Estimates from a network trained on simulations for known or invented materials.

Within ML-r2SCAN, orthorhombic MnPd3Bi2 in Pmm2 is found to have a largest sphere-integrated spin magnetic moment of 4.2 μB.